# Output of a DFT surrogate for real and hypothetical materials (not calculations)

ML-r2SCAN+rVV10 predicts that C$_{13}$H$_{17}$NO$_{3}$S$_{3}$ (P-1, No. 2) has an electron effective mass of 5.9 m_e.

ML-r2SCAN predicts that a dilute In impurity in titanium (P6$_{3}$/mmc, No. 194) has a heat of solution from its element of -0.63 eV.

ML-r2SCAN gives Ga$_{2}$Ag$_{3}$Rb (Cmcm, No. 63) an estimated band gap of 0.00 eV.

ML-r2SCAN gives WYN$_{3}$ (P2$_{1}$/m, No. 11) (remark: without LO-TO splitting) a highest zone-center phonon of 971 cm-1.

ML-r2SCAN+rVV10 with HSE06 band edges predicts that ZnGa$_{2}$O$_{4}$(111) grown on AlP(100), lattice match 2 has a valence offset (film less substrate) of -2.96 eV.

an ML model of a dielectric-dependent hybrid with spin–orbit coupling gives the SrHfO$_{3}$/LaY$_{0.25}$Lu$_{0.75}$O$_{3}$ interface, strained to PbTiO$_{3}$ (001) (remark: this method failed a lab check) an electron barrier from the first layer into the second of 1.09 eV.

ML-r2SCAN+D3 gives a-As$_{25}$Sb$_{21}$Se$_{33}$Te$_{21}$ (remark: a learned potential made the glass) an estimated gap without tail states of 1.28 eV.

ML-r2SCAN+rVV10 predicts that NiAl(111) on a CsBr(110) substrate (remark: this method failed a lab check) has a work of separation of 0.58 J/m².

ML-r2SCAN predicts that ZrMgSi (Imm2, No. 44) has a formation energy of -0.50 eV/atom.

ML-r2SCAN+rVV10 gives C$_{10}$H$_{8}$Cl$_{2}$CoN$_{2}$ (P-1, No. 2) a shear modulus of 6.7 GPa.

ML-r2SCAN+rVV10 with HSE06 band edges gives Cu$_{2}$ZnGeSe$_{4}$(001) grown on tetragonal ZrO$_{2}$(001) a valence offset (film less substrate) of 4.14 eV.

ML-r2SCAN with HSE06's shift predicts that a-Ge$_{26}$Mg$_{18}$S$_{56}$ (remark: a learned potential made the glass; this method failed a lab check) has an estimated Tauc gap of 2.42 eV.

ML-HSE06 predicts that a-Ge$_{31}$S$_{16}$Se$_{53}$ (remark: a learned potential made the glass) has an estimated gap without tail states of 2.41 eV.

ML-r2SCAN+rVV10 predicts that monolayer SnS on a Zn(10-10) electrode has a unrelaxed work of separation of 0.52 J/m².

ML-r2SCAN+rVV10 with HSE06 band edges gives Pnma SrSnO3(010) on Pm-3m KTaO3(100) a valence offset (film less substrate) of 0.80 eV.

ML-r2SCAN gives amorphous SiO$_{2}$/HfO$_{2}$ with a mixed-oxide dipole layer (75% La, 25% Na) (remark: a learned potential made the glass; this method failed a lab check; the HfO2 is largely crystalline) a threshold shift of -0.969 V.

ML-r2SCAN+rVV10 gives BiInPt (Pnma, No. 62) a shear modulus of 23.8 GPa.

ML-r2SCAN with HSE06's shift gives a-NbWSiO$_{x}$N$_{y}$ (Nb:W:Si = 50:34:16, O:N = 77:23) (remark: a learned potential made the glass; this method failed a lab check) an estimated Tauc gap of 3.38 eV.

ML-r2SCAN+rVV10 gives amorphous Si62Ba33Zr5 oxide (remark: a learned potential made the glass) a formation energy of -3.17 eV/atom.

ML-r2SCAN+U predicts that Ti$_{2}$LiO$_{4}$ (Pmna, No. 53) has a hole mass of 4.3 m_e.

ML-HSE06 predicts that BiSmK$_{2}$ (Fm-3m, No. 225) (remark: 4f levels left out) has an estimated band gap of 0.00 eV.

ML-r2SCAN predicts that Bi$_{3}$Ho$_{8}$O$_{8}$Te (P-3m1, No. 164) (remark: 4f levels left out) has an estimated band gap of 0.00 eV.

ML-r2SCAN predicts that Ag$_{2}$Rh$_{2}$Sr$_{5}$ (Cmce, No. 64) has a shear modulus of 14.1 GPa.

ML-r2SCAN predicts that the (001) surface of CoSc$_{2}$Ca$_{4}$ (I4$_{1}$/amd, No. 141) has a work function of 2.79 eV.

ML-r2SCAN predicts that Cd$_{3}$Te$_{2}$S (P3m1, No. 156) has a static dielectric constant of 10.6.

an ML model of a dielectric-dependent hybrid with spin–orbit coupling predicts that LaGa0.25Sc0.75O3/SrSn0.5Ti0.5O3 on SrTiO3(001) (remark: this method failed a lab check) has an electron barrier from the first layer into the second of -1.47 eV.

ML-r2SCAN with HSE06's shift predicts that a-As$_{4}$Sb$_{88}$Te$_{8}$ (remark: a learned potential made the glass; this method failed a lab check) has an estimated Tauc gap of 0.27 eV.

ML-r2SCAN+rVV10 predicts that amorphous Ti43Hf31Si26 oxide (remark: a learned potential made the glass) has a Young's modulus of 107 GPa.

ML-r2SCAN predicts that a dilute S impurity in fcc gold has a heat of solution from its element of 1.44 eV.

ML-r2SCAN predicts that the (01-15) surface of Nb$_{6}$Mn$_{4}$HfSi$_{10}$ (R-3m, No. 166) has a work function of 4.23 eV.

ML-r2SCAN+rVV10 predicts that Fmmm Cs2P3(111) on I41/amd HfSiO4(100) (remark: this method failed a lab check) has a work of separation of 0.38 J/m².

ML-r2SCAN+rVV10 with HSE06 band edges predicts that Fm-3m Li2S(110) on P4/nmm BaHfN2(001) has a valence offset (film less substrate) of -1.73 eV.